Surrogate-model predictions

According to estimated HSE06, the Be_Al-O_i complex in α-Al2O3 has a binding energy (attraction positive) for Be_Al(-1) + O_i(+1) → Be_Al–O_i(0) of 1.55 eV.

At the ML-HSE06 level, Ca substituting for Hf paired with the H interstitial at nearest-neighbour distance in HfZrO4 in Pc (an ordered alloy) shows a binding energy for E_F pinned at the host's own trapped hole's level of 0.32 eV.

According to ML-HSE06, a single S atom replacing Si and the B-on-Si substitution on neighbouring sites in silicon has a binding energy (positive if they attract) (between neutral defects) of 1.4 eV.

According to ML-predicted HSE06, a complex of N replacing an O atom and a vacancy on the O site in monoclinic HfO2 has a binding energy (positive if they attract) (N_O(-1) + v_O(+2) → N_O–v_O(+1)) of 0.85 eV.

At the ML-estimated HSE06 level, a nearest-neighbor pair of an extra, interstitial Si atom and B replacing a Si atom in beta-Si3N4 shows a complex binding energy for total charge -3 of -0.25 eV.

According to ML-HSE06, a Li atom at an interstitial site beside substitutional Ga on the Zn sublattice in wurtzite ZnO has an association energy for Ga_Zn(+1) + Li_i(+1) → Ga_Zn–Li_i(+2) of -0.56 eV.

According to ML-estimated HSE06, a Re atom occupying a La site next to interstitial H in rhombohedral LaAlO3 has a E_B (neutral) of 2.59 eV.

According to surrogate HSE06, the Mg_Ge-Na_Ge complex in alpha-quartz GeO2 in P3121 has a complex binding energy, Mg_Ge(-1) + Na_Ge(-1) → Mg_Ge–Na_Ge(-2) of 1.66 eV.

At the ML-HSE06 level, one Ca atom in place of a host Ti atom as a nearest neighbour of a single O vacancy in rutile TiO2 shows a binding energy at E_F = mid-gap of 0.37 eV.

According to estimated HSE06, a complex of O replacing an As atom and Re on the Ga site in zinc-blende GaAs has a binding energy (positive if they attract) (O_As(+1) + Re_Ga(0) → O_As–Re_Ga(+1)) of 0.71 eV.

At the surrogate HSE06 level, a complex of a Si atom occupying a Ga site and an extra, interstitial Cu atom in β-Ga2O3 shows a complex binding energy for total charge +2 of -0.27 eV.

According to surrogate HSE06, one C atom in an interstitial position and one Cu atom in an interstitial position side by side in alpha-CaF2 has a neutral-state association energy of 3.22 eV.

According to surrogate HSE06, the Ga_Si-Nb_Si pair in quartz (SiO2) in P3221 has a binding energy, neutral complex from neutral partners of 4.38 eV.

According to ML-estimated hybrid DFT (HSE06), a complex of an Y-on-Mo substitution and vanadium in an interstitial position in molybdenite (molybdenum(IV) sulfide) in P63/mmc has a pair binding energy for Y_{Mo}′′ + vanadium_{i}^{••} → (Y_{Mo}-vanadium_{i})^{×} (positive = bound) of 1.91 eV.

According to surrogate HSE06, the Sc-on-Si substitution directly beside a single Cl atom replacing C in 4H-SiC in P63mc has an energy lowering upon pairing, Cl_C(+2) + Sc_Si(-1) → Cl_C–Sc_Si(+1) of 1.81 eV.

At the ML-predicted HSE06 level, La occupying one Zn site and the Be interstitial on neighbouring sites in crystalline InGaZnO4, with Ga and Zn ordered in rows shows a binding energy (positive if they attract) (between neutral defects) of -0.41 eV.